# Values estimated by a neural network for real and hypothetical materials (not first-principles results)

1. Y$_{2}$Fe$_{2}$Ge$_{2}$C in No. 194: ML-HSE06 hybrid DFT predicted bandgap 0.00 eV